Machine-learning estimates, not calculations

When migration of the P_O–V_O pair in monoclinic HfO2 (No. 14) (singly positive) is calculated with estimated HSE, the migration barrier is 2.63 eV.